These calculated values have been blurred a little, so none is exact

Within approximate HSE06, the Si_Hf-Ta_Hf pair in polar orthorhombic HfO2 (Pca21) (remark: some electrons of Si_Hf–Ta_Hf(-4) may be the host's own; the host may rearrange around Si_Hf–Ta_Hf(-4)) is found to have a (-2/-4) level measured from the valence band maximum of 5.06 eV.